# A fitted model's guesses (not calculations)

- Li22Cd14Zn8S9 [P-4m2]: ML-r2SCAN+rVV10 energy of formation -0.72 eV/atom
- Hf3O [R-3m, #166]: ML-DFT-r2SCAN energy of formation -1.43 eV/atom
- CoP6N6H3 [P-31m, #162]: ML-r2SCAN+rVV10 energy of formation -0.34 eV/atom
- Sr3La3In6Ag4PdRh [P-62m, #189]: ML-DFT-r2SCAN energy of formation -0.54 eV/atom
- Li3Te2W3SeO16 [Pmn21]: ML-DFT-r2SCAN energy of formation -1.83 eV/atom
- SrYGa3O7 [Cmm2, #35]: ML-r2SCAN+rVV10 energy of formation -2.73 eV/atom
- SrYAl6 [Pmm2, #25]: ML-DFT-r2SCAN energy of formation -0.29 eV/atom
- Li3ScTi2Se6 [C2/m]: ML-r2SCAN+rVV10 energy of formation -1.55 eV/atom